Output of a DFT surrogate for known or invented materials (not first-principles results):

crystal	space group	method	formation energy [eV per atom]
monoclinic Bi2Mn2MgY4B4	#8	ML-DFT-r2SCAN	-0.53
hexagonal BiScO4	#194	ML-DFT-r2SCAN	-1.99